## P63/mmc Cr2AlC(0001) on Pbam PbZrO3(001)
ML-r2SCAN+rVV10 results
shortest interfacial contact distance: 2.0 Å

## P2_13 RhSi(110)/P6/mmm ThIr5(10-10)
ML-r2SCAN+rVV10 results
shortest interfacial contact distance: 2.3 Å